Machine-learning estimates, not calculations

crystal & functional & remark & work of separation [J/m²] \\
\hline
P213 CoSi(110) on Ima2 Ba2In2O5(100) & ML-predicted r2SCAN+rVV10 & this method failed a lab check: work of separation & 2.9 \\
TiAlN2(001) [rock salt (100)] deposited on NdSb(100) & ML-predicted r2SCAN+rVV10 & - & 1.3 \\
AuZn(110) deposited on Sc2S3(001) & ML-predicted r2SCAN+rVV10 & this method failed a lab check: work of separation & 0.9 \\
trigonal Pr2O3(0001) deposited on Bi2O2Se(101) & ML-predicted r2SCAN+rVV10 & - & 0.6 \\
Fe(110)/rock salt-type VN(001) stack & ML-predicted r2SCAN+rVV10 & this method has passed no lab check, and failed one on pairs that react & 3.2 \\
R-3m Y2C(0001) on P6/mmm LaZn5(0001) & ML-predicted r2SCAN+rVV10 & - & 2.6 \\
Bi(0001)/Mo-terminated A15-type Mo3Si(110) stack & ML-predicted r2SCAN+rVV10 & this method has passed no lab check, and failed one on pairs that react & 2.6 \\
Co2B(101) deposited on Hf2Si(101) & ML-predicted r2SCAN+rVV10 & - & 4.3 \\
Ti2GaC(0001) deposited on monoclinic BiVO4(110) & ML-predicted r2SCAN+rVV10 & this method failed a lab check: work of separation & 3.8 \\
Ti5Te4(100) deposited on InGaO3(0001) & ML-predicted r2SCAN+rVV10 & this method failed a lab check: work of separation & 0.9 \\
Cu3Ge(001) deposited on Co2FeAl(100) & ML-predicted r2SCAN+rVV10 & - & 3.7 \\
cubic CdS(110) deposited on BaZnO2(10-10) & ML-predicted r2SCAN+rVV10 & - & 1.2 \\
TaC(100) deposited on K3Bi(0001) & ML-predicted r2SCAN+rVV10 & this method failed a lab check: work of separation & 0.5 \\
Tl(10-10) deposited on Au(100) & ML-predicted r2SCAN+rVV10 & - & 1.7 \\
Fm-3m YSb(100) on Pm-3m Mg3NF3(100) & ML-predicted r2SCAN+rVV10 & this method failed a lab check: work of separation & 1.3 \\
Ti(10-11) deposited on BaMoO3(110) & ML-predicted r2SCAN+rVV10 & - & 3.3 \\
SrMg2Sb2(10-11) deposited on InN(10-10) & ML-predicted r2SCAN+rVV10 & - & 1.2 \\
P-43m Cu3VSe4(110) on Pnma LaInO3(100) & ML-predicted r2SCAN+rVV10 & - & 0.9 \\
LaMg(100) deposited on Ti8C5(01-12) & ML-predicted r2SCAN+rVV10 & - & 1.8 \\
Pt2Si3(10-10) deposited on CaMg2Sb2(0001) & ML-predicted r2SCAN+rVV10 & this method failed a lab check: work of separation & 1 \\
K2SiF6(111) deposited on Cs2O(0001) & ML-predicted r2SCAN+rVV10 & - & 0.2 \\
I4/mmm NbGa3(001) on Im-3m K(111) & ML-predicted r2SCAN+rVV10 & - & 1 \\
HfRu(110) deposited on SrTe(100) & ML-predicted r2SCAN+rVV10 & this method failed a lab check: work of separation & 1.3 \\
Ti5Si4(001) deposited on LaPd3(100) & ML-predicted r2SCAN+rVV10 & - & 4.2 \\
Hf3Al3C5(0001) deposited on LaGa2(10-12) & ML-predicted r2SCAN+rVV10 & - & 2.3 \\
BaSiO3(001) deposited on CuScO2(11-20) & ML-predicted r2SCAN+rVV10 & - & 1.3 \\
I4/mmm SnF4(001) on P42/mnm MnO2(100) & ML-predicted r2SCAN+rVV10 & - & 0.8 \\
CuAl(001) deposited on tetragonal GeO2(110) & ML-predicted r2SCAN+rVV10 & this method failed a lab check: work of separation & 1.7 \\
NdZn(111) deposited on Cs(100) & ML-predicted r2SCAN+rVV10 & - & 0.7 \\
CaAg(001) deposited on LaRu2(100) & ML-predicted r2SCAN+rVV10 & - & 2.2 \\
SnO2(100) deposited on KErS2(10-11) & ML-predicted r2SCAN+rVV10 & - & 0.5 \\
Rh(111) on N-ended Ta2N(−12−11) (ε-Fe2N structure) & ML-predicted r2SCAN+rVV10 & this method has passed no lab check, and failed one on pairs that react & 4.5 \\